Predictions of a model fitted to DFT for known or invented materials.

* Pnnm RuAs$_{2}$(101) covered by P$\bar{3}$m1 Sc$_{2}$C(0001): ML-r2SCAN+rVV10 with HSE06 band edges (remark: this method failed a lab check) electron barrier 0.46 eV
* CsTiMoO4(AsO4) (P3): ML-r2SCAN bulk modulus 24.9 GPa
* S$_{12}$H$_{14}$Br$_{2}$N$_{2}$Pu (P2$_{1}$/c): ML-r2SCAN+rVV10 electron effective mass 26.9 m_e
* Be7C2N2 (Fd-3m): ML-r2SCAN electronic permittivity by r2SCAN 5.94
* FeW(AsO$_{4}$)$_{2}$ (P2$_{1}$/m): ML-r2SCAN+U bulk modulus 41.3 GPa
* Fm-3m SrTe(100) on Pnnm FeP2(101): ML-r2SCAN+rVV10 (remark: this method failed a lab check) work of separation 0.85 J/m²
* P$\bar{3}$m1 CaMg$_{2}$As$_{2}$(0001) covered by I4/m Ti$_{5}$Te$_{4}$(110): ML-r2SCAN+rVV10 with HSE06 band edges (remark: this method failed a lab check) electron barrier 1.13 eV
* MgGe$_{2}$Sb (Fm$\bar{3}$m): ML-r2SCAN, quasi-harmonic to first order mean linear thermal expansion at 300 K by r2SCAN 21.7 10⁻⁶/K